Machine-learning estimates, not calculations

We ran ML-predicted HSE06 on a V_Hf vacancy paired with a Mn_i interstitial in monoclinic HfO2 (remark: shallow levels aren't counted) and found that its ε(+1/-1) referenced to the valence band edge is 1.95 eV.

We ran ML-estimated HSE06 on a nearest-neighbor pair of Sc on the Al site and F substituting for O in α-Al2O3 (remark: shallow levels aren't counted) and found that its transition level for -1/-3 relative to the VBM is 7.59 eV.